Estimates, from a fitted model

# ML-estimated Debye temperature θ_D [K]; ML-estimated melting point [K]; ML-estimated formation enthalpy [eV/atom]
V0.86Ta0.14: 331 2059 -0.05
Cs2Cr3Bi3: 122 1070 -0.19
Sr2Sb5Cu6: 230 1177 -0.38
MgSb2Se4: 189 914 -0.58
Cd2SnIr: 213 1160 -0.20
Sc2W3Sn4 (P41212): 297 1747 -0.27
KRh2: 242 1257 0.11
YbPd4Ge12: 223 968 -0.33
RbSb2AsSe10: 153 694 -0.29
Sr2Cr3(PO)2: 370 1791 -1.61
CdMg2Bi2: 156 733 -0.22
NbSe1.42Ni0.58: 262 1544 -0.82
In1.014Rh0.5684Pd0.2436Au0.172: 245 1366 -0.50
Zr5Ge2.69Ru0.31: 343 2316 -0.87
Zn0.79Mg0.21O: 452 2117 -2.08
Tm2InPd2: 214 1559 -0.91
Ba0.89Ir4P11.94As0.06: 395 1853 -0.75
O7W2Zn2: 399 1457 -2.05
Ce2AgB3: 338 1741 -0.50
HoGe2Ni0.04Ir0.96: 251 1723 -0.81
Zr3Ti2In3: 290 1670 -0.37
Cu5SnY: 314 1237 -0.27
EuCrFeAs2: 246 1453 -0.70
Mn1.14Zn2.86 (P4/mmm): 358 1106 -0.07